Surrogate-model predictions

| Formula | Theory | Remark | Interfacial work of separation [J/m²] |
|---|---|---|---|
| tricalcium tungstate (001) [P2$_1$/c]/ScPdSb (100) [F$\bar{4}$3m] interface | ML-r2SCAN+rVV10 | - | 1.23 |
| molybdenum (100) [Im$\bar{3}$m]/dimolybdenum nitride (101) [I4$_1$/amd] interface | ML-r2SCAN+rVV10 | - | 5.46 |
| Nb$_4$AlC$_3$ (0001) [P6$_3$/mmc]/barium stannate (110) [Pm$\bar{3}$m] interface | ML-r2SCAN+rVV10 | this method failed a lab check: work of separation | 3.19 |
| lanthanum aluminate (10$\bar{1}$4) [R$\bar{3}$c]/SiGe (110) [F$\bar{4}$3m] interface | ML-r2SCAN+rVV10 | - | 2.38 |
| BaNbO$_3$ (100) [Pm$\bar{3}$m]/scandium diboride (10$\bar{1}$1) [P6/mmm] interface | ML-r2SCAN+rVV10 | - | 2.33 |
| Fm-3m Th(110) on I41/amd YPO4(110) | ML-r2SCAN+rVV10 | this method failed a lab check: work of separation | 1.05 |
| P63/mmc Zr(10-10) on P63mc ZnO(10-10) | ML-r2SCAN+rVV10 | this method failed a lab check: work of separation | 3.51 |
| Pm-3m TiTc(100) on P42/mnm V8N(100) | ML-r2SCAN+rVV10 | - | 5.85 |
| I41md NbAs(101) on Cmcm CaSO4(100) | ML-r2SCAN+rVV10 | this method failed a lab check: work of separation | 0.81 |
| tantalum disulfide (0001) [P6$_3$/mmc]/lead sulfide (100) [Fm$\bar{3}$m] interface | ML-r2SCAN+rVV10 | this method failed a lab check: work of separation | 0.57 |
| copper selenophosphate (010) [Pmn2$_1$]/antimony telluride (0001) [R$\bar{3}$m] interface | ML-r2SCAN+rVV10 | - | 0.27 |
| Zr$_2$InN (0001) [P6$_3$/mmc]/Ti$_3$AlN (111) [Pm$\bar{3}$m] interface | ML-r2SCAN+rVV10 | - | 4.37 |
| I4/mcm TlInSe2(110) on Pnma SrZnO2(101) | ML-r2SCAN+rVV10 | - | 0.75 |
| ThRh$_3$ (111) [Pm$\bar{3}$m]/lead sulfide (100) [Fm$\bar{3}$m] interface | ML-r2SCAN+rVV10 | this method failed a lab check: work of separation | 2.13 |
| Cmcm NbB(010) on R-3c GaF3(01-12) | ML-r2SCAN+rVV10 | this method failed a lab check: work of separation | 2.48 |
| Sm$_2$O$_2$Te (103) [I4/mmm]/calcium chloride (110) [Pnnm] interface | ML-r2SCAN+rVV10 | - | 0.73 |
| Fm-3m Ag(111) on Fm-3m LiCl(100) | ML-r2SCAN+rVV10 | this method failed a lab check: work of separation | 0.38 |
| HgIn (01$\bar{1}$2) [R$\bar{3}$m]/potassium bromate (11$\bar{2}$0) [R3m] interface | ML-r2SCAN+rVV10 | this method failed a lab check: work of separation | 0.48 |
| silver aluminum selenide (101) [I$\bar{4}$2d]/ruthenium diantimonide (110) [Pnnm] interface | ML-r2SCAN+rVV10 | - | 0.61 |
| Fm-3m ZrN(100) on I4/mcm Co2B(101) | ML-r2SCAN+rVV10 | - | 3.25 |
| P63/mmc Mo2GaC(10-12) on P-3m1 Ti2O(10-10) | ML-r2SCAN+rVV10 | - | 5.41 |
| iron platinum (001) [P4/mmm]/chrome carbide (100) [Pnma] interface | ML-r2SCAN+rVV10 | - | 5.73 |
| thallium monoselenide (100) [I4/mcm]/sodium selenide (111) [Fm$\bar{3}$m] interface | ML-r2SCAN+rVV10 | - | 0.25 |
| beryllium oxide (11$\bar{2}$0) [P6$_3$mc]/aluminum tantalate (010) [Pbcn] interface | ML-r2SCAN+rVV10 | - | 2.21 |
| I4/mcm Mo2B(101) on Fm-3m PbSe(110) | ML-r2SCAN+rVV10 | this method failed a lab check: work of separation | 2.04 |
| P6/mmm HfB2(11-20) on Pm-3m K3AuO(100) | ML-r2SCAN+rVV10 | this method failed a lab check: work of separation | 1.1 |
| Pm-3m NbO(110) on Fm-3m Co2MnSn(110) | ML-r2SCAN+rVV10 | - | 2.88 |
| V$_3$Sn (100) [Pm$\bar{3}$n]/dicalcium germanide (001) [Pnma] interface | ML-r2SCAN+rVV10 | this method failed a lab check: work of separation | 1.87 |
| dititanium nitride (111) [P4$_2$/mnm]/rubidium oxide (110) [Fm$\bar{3}$m] interface | ML-r2SCAN+rVV10 | this method failed a lab check: work of separation | 1.35 |
| cobalt (0001) [P6$_3$/mmc]/strontium chloride (111) [Fm$\bar{3}$m] interface | ML-r2SCAN+rVV10 | this method failed a lab check: work of separation | 0.59 |
| iridium (110) [Fm$\bar{3}$m]/Ti$_2$AlN (10$\bar{1}$0) [P6$_3$/mmc] interface | ML-r2SCAN+rVV10 | - | 3.75 |
| ThRh$_3$ (111) [Pm$\bar{3}$m]/strontium zinc oxide (001) [Pnma] interface | ML-r2SCAN+rVV10 | this method failed a lab check: work of separation | 1.88 |